Properties predicted by machine learning (not calculations)

ML-r2SCAN run on La4AgAl3 (space group Pmmm) finished: longitudinal wave speed c_L = 3.84 km s⁻¹
ML-r2SCAN run on Al2GaSi4Ni27P2 (space group P4/mmm) finished: longitudinal wave speed c_L = 6.76 km s⁻¹
ML-r2SCAN run on Pd4Se3Ge (space group R3) finished: longitudinal wave speed c_L = 4.05 km s⁻¹
ML-r2SCAN run on Fe4CoRu3Pt4N4 (space group Pmmm) finished: longitudinal wave speed c_L = 5.66 km s⁻¹
ML-r2SCAN run on SrCaGa2H2 (space group P4mm) finished: longitudinal wave speed c_L = 4.44 km s⁻¹
ML-r2SCAN run on Rh3AuAl4 (space group Imma) finished: longitudinal wave speed c_L = 5.61 km s⁻¹
ML-r²SCAN+U run on NiZnF4 (space group Cmmm) finished: longitudinal wave speed c_L = 5.95 km s⁻¹
ML-r2SCAN run on Ca5Mg2Zn2 (space group P-3m1) finished: longitudinal wave speed c_L = 4.26 km s⁻¹